compound & space group & case & method & ionisation energy [eV] \\
\hline
NiScF$_{5}$ & C2/c, no. 15 & (110) surface plane, from the bulk band edges & ML-r2SCAN+U & 9.1 \\
Ca2Mg2AsPO & Pm & (011) surface, from the bulk band edges & ML-r2SCAN+rVV10 & 3.6 \\
Ba2(Se2O5)(SeO3) & P-1 & (010) surface, from the bulk band edges & ML-DFT-HSE06 & 6.7 \\
K$_{4}$HCl$_{2}$F & P2/m, no. 10 & (001) surface plane, from the bulk band edges & ML-DFT-r2SCAN & 4.8 \\
Ni$_{3}$Al$_{2}$Se$_{6}$ & P$\bar{3}$m1, no. 164 & (0001) surface plane, from the bulk band edges & ML-r2SCAN+rVV10 & 4.8 \\
BaTiO$_{3}$ (barium titanate) & Pm$\bar{3}$m, no. 221 & (100) surface plane, from the bulk band edges & ML-DFT-HSE06 & 5.9 \\
LaInTeO6 & P-31c & (2-1-11) surface, from the bulk band edges & ML-DFT-HSE06 & 8.1 \\
Na$_{2}$Ni(SeO$_{4}$)$_{2}$·2H$_{2}$O & P$\bar{1}$, no. 2 & (01$\bar{1}$) surface plane, from the bulk band edges & ML-r2SCAN+U & 7.4 \\
NaRaSb & P$\bar{6}$2m, no. 189 & (10$\bar{1}$0) surface plane, from the bulk band edges & ML-DFT-HSE06 & 2.8 \\
Al$_{2}$GeS$_{4}$ & C2/m, no. 12 & (201) surface plane, from the bulk band edges & ML-DFT-HSE06 & 5.6 \\
BaC$_{2}$O$_{4}$ (barium oxalate) & P$\bar{1}$, no. 2 & (10$\bar{1}$) surface plane, from the bulk band edges & ML-DFT-HSE06 & 7.2 \\
Nb8MoW7O32 & P-1 & (011) surface, from the bulk band edges & ML-r2SCAN+U & 5.1 \\
Ta$_{2}$Co$_{2}$GaSb & I$\bar{4}$2d, no. 122 & (116) surface plane, from the bulk band edges & ML-DFT-HSE06 & 4.9 \\
Mn$_{2}$Zr(SeO$_{3}$)$_{2}$F$_{2}$ & Cmce, no. 64 & (100) surface plane, from the bulk band edges & ML-DFT-HSE06 & 7.2 \\
Ba4Si3O10 & I4/mmm & (301) surface, from the bulk band edges & ML-DFT-r2SCAN & 4.4 \\
LiNiScF$_{6}$ & P4$_{2}$nm, no. 102 & (110) surface plane, from the bulk band edges & ML-DFT-HSE06 & 9.8 \\